Estimated by a model fitted to DFT

* hexagonal Pt2Si3(0001)/orthorhombic La4O4Se3(100): ML-r²SCAN+rVV10 (remark: this method failed a lab check: work of separation) work of separation 1.09 J/m²
* hexagonal Tm(0001)/tetragonal Ba2CaWO6(101): ML-r²SCAN+rVV10 (remark: this method failed a lab check: work of separation) work of separation 2.16 J/m²
* P21/m Nb2Se3(10-1) on Fd-3m Ti2C(110): ML-r²SCAN+rVV10 work of separation 2.41 J/m²
* rhombohedral Bi2GeTe4(0001)/trigonal TiS2(0001): ML-r²SCAN+rVV10 work of separation 0.27 J/m²
* B2 YAg(100)/orthorhombic MgSiN2(010): ML-r²SCAN+rVV10 (remark: this method failed a lab check: work of separation) work of separation 2.84 J/m²
* cubic RbCl(110)/anti-Ruddlesden-Popper Ca4P2O(001): ML-r²SCAN+rVV10 work of separation 0.41 J/m²
* L12 ScRh3(110)/B2 HoRh(110): ML-r²SCAN+rVV10 work of separation 3.81 J/m²
* A15 Nb3Te(111)/hexagonal Sr(0001): ML-r²SCAN+rVV10 work of separation 1.71 J/m²
* C15 MgCu2(111)/tetragonal CdGeAs2(110): ML-r²SCAN+rVV10 (remark: this method failed a lab check: work of separation) work of separation 1.73 J/m²
* tetragonal BaMoO4(001)/cubic SrZrO3(110): ML-r²SCAN+rVV10 work of separation 1.03 J/m²
* tetragonal MnPd(001)/orthorhombic Si2N2O(110): ML-r²SCAN+rVV10 (remark: this method failed a lab check: work of separation) work of separation 2.08 J/m²
* fcc Rh(110)/trigonal BeF2(10-11): ML-r²SCAN+rVV10 (remark: this method failed a lab check: work of separation) work of separation 0.71 J/m²
* rock-salt LaBi(100)/rock-salt LiH(100): ML-r²SCAN+rVV10 (remark: this method failed a lab check: work of separation) work of separation 0.4 J/m²
* rhombohedral Sb(0001)/C15 YNi2(111): ML-r²SCAN+rVV10 work of separation 1.91 J/m²
* tetragonal TiAl3(001)/tetragonal Ba2CaWO6(110): ML-r²SCAN+rVV10 (remark: this method failed a lab check: work of separation) work of separation 1.42 J/m²
* cubic TiIr3(111)/trigonal SnS2(0001): ML-r²SCAN+rVV10 (remark: this method failed a lab check: work of separation) work of separation 2.08 J/m²
* I41/amd Mo2N(101) on R3m NiS(10-11): ML-r²SCAN+rVV10 work of separation 3.92 J/m²
* Pm-3m LiTl(110) on P6/mmm YB2(10-11): ML-r²SCAN+rVV10 work of separation 1.82 J/m²
* R-3m Ba2NF(10-14) on Pnma SrSnO3(010): ML-r²SCAN+rVV10 work of separation 2.83 J/m²
* cubic YPt3(100)/cubic SrZrO3(110): ML-r²SCAN+rVV10 (remark: this method failed a lab check: work of separation) work of separation 1.52 J/m²
* C15 LuIr2(111)/β-Zr2N2S(0001): ML-r²SCAN+rVV10 (remark: this method failed a lab check: work of separation) work of separation 2.37 J/m²
* hexagonal FeSn(0001)/antifluorite Ir2P(111): ML-r²SCAN+rVV10 work of separation 3.56 J/m²
* hcp Tl(10-11)/pyrochlore Bi2Ir2O7(111): ML-r²SCAN+rVV10 work of separation 1.17 J/m²
* hexagonal Re(10-10)/cubic TaC(100): ML-r²SCAN+rVV10 work of separation 3.42 J/m²